Machine-learning estimates, not calculations

According to estimated r²SCAN+rVV10, FeAl3Si2(100) on top of Pd(100) has a work of separation of 4.5 J/m².
According to estimated r²SCAN+rVV10, MnAs(10-10) on top of AuZn(110) has a work of separation of 1.4 J/m².
According to estimated r²SCAN+rVV10, Fe3Al(100) on top of NaCl(100) (remark: this method failed a lab check: work of separation) has a work of separation of 0.5 J/m².
According to estimated r²SCAN+rVV10, MoB2(10-14) on top of LaZn(100) has a work of separation of 3.2 J/m².
At the estimated r²SCAN+rVV10 level, Fm-3m PbS(110) on I-42d AgInSe2(110) shows a work of separation of 0.8 J/m².
At the estimated r²SCAN+rVV10 level, Fm-3m PrH2(111) on P63mc AlN(10-10) (remark: this method failed a lab check: work of separation) shows a work of separation of 1.5 J/m².
At the estimated r²SCAN+rVV10 level, BeTe(110) on top of PtP2(110) shows a work of separation of 1.5 J/m².
According to estimated r²SCAN+rVV10, Sc2C(0001) on top of Zr5Ge3(10-10) has a work of separation of 3 J/m².
At the estimated r²SCAN+rVV10 level, NbAs(001) on top of KErTe2(10-11) (remark: this method failed a lab check: work of separation) shows a work of separation of 1.1 J/m².
At the estimated r²SCAN+rVV10 level, Ni(110) on top of ZnO(10-10) (remark: this method failed a lab check: work of separation) shows a work of separation of 1.9 J/m².
At the estimated r²SCAN+rVV10 level, P-6m2 TaN(10-10) on Pnma BaH2(100) (remark: this method failed a lab check: work of separation) shows a work of separation of 1.3 J/m².
According to estimated r²SCAN+rVV10, Cr(110) on top of trigonal GeO2(10-10) (remark: this method failed a lab check: work of separation) has a work of separation of 3.4 J/m².
According to estimated r²SCAN+rVV10, TaC(100) on top of Ba2ZnSb2(010) (remark: this method failed a lab check: work of separation) has a work of separation of 0.9 J/m².
At the estimated r²SCAN+rVV10 level, Na(110) in contact with B-ended Ta2B(001) (CuAl2 type) (remark: this method has passed no lab check, and failed one on pairs that react) shows a work of separation of 1.5 J/m².
At the estimated r²SCAN+rVV10 level, CdGeAs2(101) on top of As2Te3(201) shows a work of separation of 0.3 J/m².
At the estimated r²SCAN+rVV10 level, Fe(110) on top of CaZn2P2(10-11) (remark: this method failed a lab check: work of separation) shows a work of separation of 2.2 J/m².